the junction between β-Ga₂O₃ and β-Ga₀.₅Al₁.₅O₃ grown on β-Ga₂O₃(2̄01) was studied in an ML model of a dielectric-dependent hybrid with spin–orbit coupling (remark: this method failed a lab check), where its barrier height for electrons going from β-Ga₂O₃ to β-Al₁.₅Ga₀.₅O₃ equals 1.21 eV.
Within an ML model of a dielectric-dependent hybrid with spin–orbit coupling, the junction between BaTiO₃ and Y₀.₅La₀.₅ScO₃ grown on BaSnO₃(001) (remark: this method failed a lab check) is found to have a barrier height for electrons going from BaTiO₃ to La₀.₅Y₀.₅ScO₃ of 2.72 eV.
the junction between BaTi₀.₅Hf₀.₅O₃ and LaScO₃ grown on PbSnO₃(001) was studied in an ML model of a dielectric-dependent hybrid with spin–orbit coupling (remark: this method failed a lab check), where its barrier height for electrons going from BaHf₀.₅Ti₀.₅O₃ to LaScO₃ equals 1.94 eV.
the junction between KNbO₃ and LaSc₀.₅Ga₀.₅O₃ grown on YInO₃(001) was studied in an ML model of a dielectric-dependent hybrid with spin–orbit coupling (remark: this method failed a lab check), where its barrier height for electrons going from KNbO₃ to LaGa₀.₅Sc₀.₅O₃ equals 3.48 eV.
Within an ML model of a dielectric-dependent hybrid with spin–orbit coupling, β-AlGaO3/β-Al0.75Ga1.25O3 on β-Al0.5In0.5GaO3(010) (remark: this method failed a lab check) is found to have a barrier height for electrons going from β-AlGaO₃ to β-Al₀.₇₅Ga₁.₂₅O₃ of -0.29 eV.
the junction between NaTaO₃ and KNbO₃ grown on SrZr₀.₇₅Sn₀.₂₅O₃(001) was studied in an ML model of a dielectric-dependent hybrid with spin–orbit coupling (remark: this method failed a lab check), where its barrier height for electrons going from NaTaO₃ to KNbO₃ equals -0.90 eV.
the junction between β-AlGaO₃ and β-Ga₁.₂₅Al₀.₇₅O₃ grown on β-Al₁.₂₅Ga₀.₇₅O₃(2̄01) was studied in an ML model of a dielectric-dependent hybrid with spin–orbit coupling (remark: this method failed a lab check), where its barrier height for electrons going from β-AlGaO₃ to β-Al₀.₇₅Ga₁.₂₅O₃ equals -0.27 eV.
the junction between NaSb₀.₅Ta₀.₅O₃ and NaSbO₃ grown on Ba₀.₅Ca₀.₅HfO₃(001) was studied in an ML model of a dielectric-dependent hybrid with spin–orbit coupling (remark: this method failed a lab check), where its barrier height for electrons going from NaTa₀.₅Sb₀.₅O₃ to NaSbO₃ equals -2.01 eV.
β-Al1.25Ga0.75O3/β-Al0.75In0.5Ga0.75O3 on β-Ga2O3(010) was studied in an ML model of a dielectric-dependent hybrid with spin–orbit coupling (remark: this method failed a lab check), where its barrier height for electrons going from β-Al₁.₂₅Ga₀.₇₅O₃ to β-Al₀.₇₅In₀.₅Ga₀.₇₅O₃ equals -1.34 eV.
Within an ML model of a dielectric-dependent hybrid with spin–orbit coupling, β-In0.25Ga1.75O3/β-AlGaO3 on β-Al0.5In0.5GaO3(010) (remark: this method failed a lab check) is found to have a barrier height for electrons going from β-In₀.₂₅Ga₁.₇₅O₃ to β-AlGaO₃ of 1.17 eV.
the junction between KTaO₃ and NaSbO₃ grown on KNbO₃(001) was studied in an ML model of a dielectric-dependent hybrid with spin–orbit coupling (remark: this method failed a lab check), where its barrier height for electrons going from KTaO₃ to NaSbO₃ equals -1.35 eV.
Within an ML model of a dielectric-dependent hybrid with spin–orbit coupling, the junction between PbGe₀.₇₅Hf₀.₂₅O₃ and LaSc₀.₇₅Al₀.₂₅O₃ grown on SrTiO₃(001) (remark: this method failed a lab check) is found to have a barrier height for electrons going from PbHf₀.₂₅Ge₀.₇₅O₃ to LaAl₀.₂₅Sc₀.₇₅O₃ of 2.51 eV.